Compound & Symmetry & Functional & Elastic stiffness C12 [GPa] \\
\hline
LuCoSn₂ & P-1, No. 2 & ML-r2SCAN meta-GGA & 56 \\
Hf4Ga4Cu2Te10S & P2/m & ML-r²SCAN+rVV10 & 22 \\
Ti₄Ir & R-3m, No. 166 & ML-r2SCAN meta-GGA & 112 \\
Ca₃Ge₇Cu₂ & R-3m, No. 166 & ML-r2SCAN meta-GGA & 49 \\
Ti5S4 & I4/m & ML-r2SCAN meta-GGA & 68 \\
Ca10Mg6Si6Sn6Mo3 & Pmmn & ML-r2SCAN meta-GGA & 30 \\
CaMg₉Ga₆CuSn₂ & P4/mmm, No. 123 & ML-r2SCAN meta-GGA & 37 \\
BaPdAuIn₂ & P4/nmm, No. 129 & ML-r2SCAN meta-GGA & 41 \\
Al₄GeSe₃S & P1, No. 1 & ML-r²SCAN+rVV10 & 29 \\
CoSn₆Zn & P4/mmm, No. 123 & ML-r2SCAN meta-GGA & 46 \\
K₂PdH₄ & I4/mmm, No. 139 & ML-r2SCAN meta-GGA & 10 \\
BaCu₂Al & R-3m, No. 166 & ML-r2SCAN meta-GGA & 41 \\
In2RuCu & P4/mmm & ML-r2SCAN meta-GGA & 109 \\
Ba₃AsF₃ & Cmcm, No. 63 & ML-r2SCAN meta-GGA & 29 \\
Sr₂Cu₄SnRh₃ & P-4m2, No. 115 & ML-r2SCAN meta-GGA & 68 \\
Ca₂Pd₃As & R-3m, No. 166 & ML-r2SCAN meta-GGA & 60 \\